ML estimates for materials that may not exist (not simulated directly)

Ba2Sb2O7 (Imma), (121) surface, from the bulk band edges
functional: ML-r²SCAN
ionization potential: 6.08 eV